Machine-learning estimates, not calculations

When P63/mmc Nd(0001) on I4/mmm KAgO(101) is calculated with ML-predicted r²SCAN+rVV10 (remark: this method failed a lab check: work of separation), the work of separation is 0.98 J/m².
When Cu3Au-type NbIr$_3$(100) on a face-centered cubic Pt(100) substrate is calculated with ML-predicted r²SCAN+rVV10, the work of separation is 7.12 J/m².
We ran ML-predicted r²SCAN+rVV10 on the interface between Al(001) and thortveitite-type Sc$_2$Si$_2$O$_7$(110) (remark: this method failed a lab check: a work of adhesion's change between two substrates) and found that its work of separation is 0.65 J/m².
When P4132 Nb3Al2C(110) on Fm-3m Li2Se(110) is calculated with ML-predicted r²SCAN+rVV10 (remark: this method failed a lab check: work of separation), the work of separation is 1.25 J/m².
We ran ML-predicted r²SCAN+rVV10 on cubic ZnFe$_2$O$_4$(100) on an orthorhombic As$_2$O$_5$(100) substrate and found that its work of separation is 1.68 J/m².
We ran ML-predicted r²SCAN+rVV10 on tetragonal TiH$_2$(101) on an orthorhombic Ru$_5$Si$_3$(010) substrate and found that its work of separation is 3.11 J/m².
When zircon-type CaCrO$_4$(100) on a hexagonal MoTe$_2$(0001) substrate is calculated with ML-predicted r²SCAN+rVV10, the work of separation is 0.36 J/m².
When tetragonal Zr$_2$Ni(211) on a bct In(001) substrate is calculated with ML-predicted r²SCAN+rVV10, the work of separation is 2.9 J/m².
We ran ML-predicted r²SCAN+rVV10 on P42/mnm ZnF2(101) on C2/c Nb2O5(100) and found that its work of separation is 1.93 J/m².
When Imm2 Cu2SnTe3(010) on Fd-3m YNi2(100) is calculated with ML-predicted r²SCAN+rVV10, the work of separation is 2.55 J/m².
We ran ML-predicted r²SCAN+rVV10 on matlockite-type BaHCl(001) on a cubic Rb$_2$SnCl$_6$(100) substrate and found that its work of separation is 0.15 J/m².
When Pm-3m LuPd(110) on P6/mmm YB2(10-11) is calculated with ML-predicted r²SCAN+rVV10, the work of separation is 2.8 J/m².